Estimates for ideal, clean interfaces

Compound  Functional  Remark  Work of separation [J/m²]
P42/mnm Ti2N(210) on Pm-3m ErMg(110)  estimated r2SCAN+rVV10  -  2.69
Zr$_{3}$Te (100)/Co$_{2}$FeSi (100) interface  estimated r2SCAN+rVV10  -  3.66
MoN (10$\bar{1}$0)/PtP$_{2}$ (100) interface  estimated r2SCAN+rVV10  this method failed a lab check: work of separation  2.84
Co$_{2}$FeAl (100)/rhombohedral LaAlO$_{3}$ (01$\bar{1}$2) interface  estimated r2SCAN+rVV10  this method failed a lab check: work of separation  1.34
Re (10$\bar{1}$0)/HfC (100) interface  estimated r2SCAN+rVV10  -  3.58
BaAu$_{2}$P$_{4}$ (001)/KNdTe$_{2}$ (10$\bar{1}$4) interface  estimated r2SCAN+rVV10  -  0.62
Pm-3m YbIn(111) on I4/mmm Sr2ZnN2(001)  estimated r2SCAN+rVV10  this method failed a lab check: work of separation  0.98
K (110)/Nb$_{2}$B$_{3}$ (010) interface  estimated r2SCAN+rVV10  -  0.73
Pbam PbZrO3(001) on Cmcm Sr3Sn2O7(100)  estimated r2SCAN+rVV10  -  2.77
AuSn$_{4}$ (110)/LaPt$_{2}$ (111) interface  estimated r2SCAN+rVV10  -  2.39
W$_{5}$Si$_{3}$ (100)/TaNi$_{2}$ (001) interface  estimated r2SCAN+rVV10  -  3.44
Pt$_{2}$Si$_{3}$ (0001)/MgBr$_{2}$ (0001) interface  estimated r2SCAN+rVV10  this method failed a lab check: work of separation  0.43